Note: every value here is a machine-learned estimate of the named method's result; none was calculated or measured. Some random noise has been added.

When an overlayer of La(111) on MnP-type PdSi(011) with 1.3e15 atoms/cm² of C at the buried interface (remark: not checked against measurements) is treated with surrogate r2SCAN, the relaxed work of separation is 0.99 J/m2.
Next is Sn(100) in contact with rock salt-type ZrN(110) across an interface containing 7.9 F atoms per square nanometre (remark: this method has passed no lab check, and failed one on pairs that react), where surrogate r2SCAN+rVV10 puts the work of separation at about 0.4 J/m2.
The work of separation that surrogate r2SCAN assigns to rock salt-type NaCl(001) coated with TiN(001), with S at an areal density of 11.6 nm^-2 at the boundary (remark: not checked against measurements) is about 0.1 J/m².
Based on surrogate r2SCAN, the relaxed film-substrate work of separation for a layer of Rh(111) on a substrate of WO3(010) (monoclinic tungsten trioxide structure) with 9.0e14 H atoms per square centimetre sandwiched between them (remark: not checked against measurements) is estimated at 0.3 J/m2.
In the surrogate r2SCAN description of the Bi(0001)/calcium hexaboride-type YB6(111) interface with 8.7e14 atoms/cm² of N (remark: not checked against measurements), the relaxed separation work is about 0.30 J/m2.
Checked the surrogate r2SCAN+rVV10 relaxed interfacial work of separation for the Cu(111)/shcherbinaite-type V2O5(001) stack with a sheet density of 1.3e15 N atoms per cm² between the layers (remark: this method failed a lab check: a work of adhesion's change between two substrates) and got 0.3 J/m2.
With the surrogate r2SCAN+rVV10 functional, the interfacial work of separation for the Cu(111)/TaN-ended TaN(11-21) (ε-TaN structure) boundary decorated with F at a dose of 1.1e15 cm^-2 (remark: this method has passed no lab check, and failed one on pairs that react) works out to 0.3 J/m².
